| formula | space group | case | functional | remark | result |
|---|---|---|---|---|---|
| monoclinic zinc metavanadate (ZnV2O6) | #12 | - | ML-r²SCAN+rVV10 | without LO-TO splitting | top zone-centre optical mode 950 1/cm |
| Si3Ru on amorphous SiO2 | - | - | ML-DFT-r2SCAN | a learned potential made the glass; this method failed a lab check | effective metal work function 4.27 eV |
| Ti2Si3 | Cmce | (110) surface | ML-DFT-r2SCAN | - | WF 4.45 eV |
| MnP-structured IrSi (011)/Ir (001) interface | - | - | ML-r²SCAN+rVV10 | this method failed a lab check | interfacial cleavage energy 4.52 J/m² |
| bilayer Nb3WSe8 | - | - | ML-r²SCAN+rVV10 | this method failed a lab check | reversible work of separation per unit interface area 0.371 J/m² |
| film of orthorhombic ZrSi2 (001) on monoclinic HfZrO4 (001) [ferroelectric hafnia (100)] | - | - | ML-r²SCAN+rVV10 | this method failed a lab check | work of separation (WoS) 1.47 J/m² |
| N-terminated TaN (0001) (tungsten carbide type)/Ca (111) interface | - | - | ML-r²SCAN+rVV10 | this method failed a lab check | interfacial cleavage energy 3.87 J/m² |
| triclinic Pt3Ta2S8 | #2 | Pt on the Ta site (PtTa), in the growth that favours it most | ML-r²SCAN with HSE06 band edges | further charges may be stable | midgap formation energy 2.46 eV |
| graţianite (Bi2MnS4) | - | at 300 K | ML-r²SCAN+rVV10 | - | isotopically pure lattice thermal conductivity 1.51 W/m-K |
| sodalite-type Mg4P6N12S | - | - | ML-DFT-r2SCAN | - | heat of formation -1.11 eV/atom |
| orthorhombic Sc4GeSe2 | #63 | - | ML-r²SCAN+rVV10 | - | K0 87 GPa |
| cubic strontium lutetium oxide (SrLu2O4) | #227 | La substitutional on Sr (LaSr) | ML-r²SCAN with HSE06 band edges | further charges may be stable | (+/0) level relative to the valence band maximum 4.91 eV |
| triclinic In2Cd5S4O4 | #2 | neutral O-site vacancy (VO), O-rich | ML-DFT-r2SCAN | - | formation energy 2.95 eV |
| monoclinic RhAgP2O7 | #14 | neutral P-site vacancy (VP), P-rich | ML-r²SCAN+U | - | formation energy 10.13 eV |
| monoclinic dibismuth tritelluride (Bi2Te3) | #12 | Sn substitutional on Bi (SnBi) | ML-r²SCAN+rVV10 with HSE06 band edges | further charges may be stable | (+/0) level relative to the valence band maximum 0.33 eV |
| hexagonal SnBaSi3O9 | #188 | Si-site vacancy (VSi), in the growth that favours it most | ML-r²SCAN with HSE06 band edges | further charges may be stable | midgap formation energy 6.08 eV |